Formula	Space group	Theory	Resistivity times mean free path [×10⁻¹⁶ Ω m²]
Pd₆Ag₂Al₁₃Ti₉	No. 141	ML-r2SCAN meta-GGA	32